formula; symmetry; case; method; remark; result
hexagonal Al3Zr5C(11-20) surface; P63/mcm, hexagonal; -; ML-r²SCAN; -; work function φ 4.5 eV
PbTiO3; Amm2; Pb migration by the vacancy mechanism, charge: 2, path: the easiest; ML-HSE06 on a learned potential's paths; -; barrier height for migration 2.7 eV
orthorhombic TiAl2O5; Cmcm, orthorhombic; Mg_{Al} center; ML-r2SCAN with HSE06 band edges; further charges may be stable; transition level ε(0/−1) measured from the VBM 1.1 eV
orthorhombic P3O7; Pmmn, orthorhombic; -; ML-r2SCAN+U+rVV10 and HSE06; -; high-frequency relative permittivity 2.6
rhombohedral Hf2P2Po; R-3, rhombohedral; -; ML-HSE; -; predicted E_gap 0.0 eV
SrThI6 homobilayer; -; -; ML-r2SCAN+rVV10; this method failed a lab check; work of separation 0.27 J m⁻²
AlB2(0001) (P6/mmm) on K2PtS2(013) (Immm); -; -; ML-r2SCAN+rVV10; this method failed a lab check; work of separation 0.8 J m⁻²
AcLa3Sc2O9; C2/c; -; ML-r2SCAN+rVV10; -; predicted E_gap 4.3 eV